Surrogate-model predictions

When Fm-3m HfB12(110) on P63/mmc LiO(11-20) is calculated with ML-predicted r2SCAN+rVV10 (remark: this method failed a lab check: work of separation), the work of separation is 4.63 J/m². When the V (110)–TaSi₂ (112̄1) interface is calculated with ML-predicted r2SCAN+rVV10 (remark: this method has passed no lab check, and failed one on pairs that react), the work of separation is 4.7 J/m². When Pm-3m LaZn(110) on Pnma YF3(010) is calculated with ML-predicted r2SCAN+rVV10 (remark: this method failed a lab check: work of separation), the work of separation is 0.59 J/m². We ran ML-predicted r2SCAN+rVV10 on BaF₂ (110) [Fm3̄m] covered by HfO₂ (110) [Fm3̄m] and found that its work of separation is 1.08 J/m². We ran ML-predicted r2SCAN+rVV10 on Mo₂N (001) [I4₁/amd] covered by ErMg (100) [Pm3̄m] and found that its work of separation is 3.12 J/m². We ran ML-predicted r2SCAN+rVV10 on the Zr (0001)–YAlO₃ (100) interface (remark: this method failed a lab check: a work of adhesion's change between two substrates) and found that its work of separation is 2.27 J/m². We ran ML-predicted r2SCAN+rVV10 on NaBiO₃ (0001) [R3̄] covered by GeO₂ (101̄0) [P3₁21] and found that its work of separation is 0.71 J/m². We ran ML-predicted r2SCAN+rVV10 on Sr (0001) [P6₃/mmc] covered by Nb₅Ge₃ (211) [I4/mcm] and found that its work of separation is 1.78 J/m². When CuAu (110) [P4/mmm] covered by NiSi (011) [Pnma] is calculated with ML-predicted r2SCAN+rVV10, the work of separation is 2.72 J/m². We ran ML-predicted r2SCAN+rVV10 on GaSb (111)A [F4̄3m] covered by TaN (101̄1) [P6̄m2] (remark: this method failed a lab check: work of separation) and found that its work of separation is 2.57 J/m². We ran ML-predicted r2SCAN+rVV10 on Sm₂O₂S (0001) [P3̄m1] covered by AlP (111)B [F4̄3m] and found that its work of separation is 1.23 J/m². When BiVO₄ (111̄) [C2/c] covered by TaB₂ (0001) [P6/mmm] is calculated with ML-predicted r2SCAN+rVV10 (remark: this method failed a lab check: work of separation), the work of separation is 2.42 J/m². When Pmn21 WTe2(001) on R-3m Bi(01-12) is calculated with ML-predicted r2SCAN+rVV10, the work of separation is 0.28 J/m². We ran ML-predicted r2SCAN+rVV10 on Hf₅Si₃ (101̄1) [P6₃/mcm] covered by MgAu (110) [Pm3̄m] and found that its work of separation is 2.34 J/m². When CaZrO₃ (010) [Pnma] covered by Cu₃Al (021) [Pmmn] is calculated with ML-predicted r2SCAN+rVV10 (remark: this method failed a lab check: work of separation), the work of separation is 1.32 J/m². We ran ML-predicted r2SCAN+rVV10 on Pm-3m TmTl(111) on R-3c Ga2O3(10-11) (remark: this method failed a lab check: work of separation) and found that its work of separation is 3.11 J/m².